formula; space group; case; method; remark; result
Rb₂CaUTe₄; P2/m, No. 10; -; ML-r²SCAN+rVV10; without LO-TO splitting; maximum zone-center phonon frequency (no LO-TO splitting) 183 cm^-1
Si₇₅Sb₂₅ glass (at.%); -; -; ML-r²SCAN+D3; a learned potential made the glass; formation energy E_f -0.2 eV/atom
V₂OH; P3m1, No. 156; -; ML-GGA-PBEsol; -; room-temperature resistivity 27 μΩ-cm
monolayer MoTe₂ with a Si₀.₈Sc₀.₂O₁.₉ overlayer; -; -; ML-r²SCAN with hybrid band edges; "a learned potential made the glass; this method failed a lab check"; conduction band discontinuity ΔEc (positive if higher in Si₀.₈Sc₀.₂O₁.₉) 2.3 eV
Co₂Si/Si(001) Schottky contact, with segregated Zr; -; -; ML-r²SCAN with HSE06 band edges; this method failed a lab check; n-type SBH 0.4 eV
Li8TiO6; R-3; (0001) surface; ML-r²SCAN; -; ionisation energy 3.9 eV
Ac₃La₃SeO₁₂; P2₁, No. 4; -; ML-r²SCAN; -; hole effective mass mh* 6 m0
SrSb₃S₃Br₅; P1, No. 1; -; ML-r²SCAN+rVV10; -; formation energy per atom -0.9 eV/atom
Li₂CrF₄; C2/m, No. 12; -; ML-r²SCAN+U; -; electron band mass 4 m0
Np₄SiS₂; C2/m, No. 12; -; ML-r²SCAN; -; elastic shear modulus 41 GPa
Zn₄AsS₂I (103) surface; I4̄, No. 82; -; ML-r²SCAN; -; surface energy 0.5 J m⁻²
BaCu₂O₂(100) (I4₁/amd)/La₂Zr₂O₇(110) (Fd3̄m) heterostructure; -; -; ML-r²SCAN+rVV10 with HSE06 band edges; -; valence band discontinuity ΔEv (positive if higher in BaCu₂O₂) 2.2 eV